Crystal; Functional; n-SBH [eV]
SrMoO4(001)/K(110) interface; ML-r2SCAN+rVV10 with HSE06 band edges; 0.26
Rh(001) on Li-ended LiAlO2(101) (γ-LiAlO2 structure); ML-r2SCAN+rVV10 with HSE06 band edges; 2.84
YOF(0001)/Ni(001) interface; ML-r2SCAN+rVV10 with HSE06 band edges; 2.98
CaO(001)/Sr(111) interface; ML-r2SCAN+rVV10 with HSE06 band edges; 1.41
Mg-terminated KMgF3(001)/Ta(110) interface; ML-r2SCAN+rVV10 with HSE06 band edges; 3.54
AlF3(10−10)/Co(0001) interface; ML-r2SCAN+rVV10 with HSE06 band edges; 2.87
LaPO4(010)/Cu(001) interface; ML-r2SCAN+rVV10 with HSE06 band edges; 3.40
LiYF4(112)/Rh(001) interface; ML-r2SCAN+rVV10 with HSE06 band edges; 4.52
rutile-type GeO2(100)/Cd(0001) interface; ML-r2SCAN+rVV10 with HSE06 band edges; -0.32
Y2SiO5(001)/Rh(001) interface; ML-r2SCAN+rVV10 with HSE06 band edges; 3.65
CuAu(101) on BaO(001) (rock salt structure); ML-r2SCAN+rVV10 with HSE06 band edges; 1.97
diamond-type C(001)/Y(0001) interface; ML-r2SCAN+rVV10 with HSE06 band edges; 4.23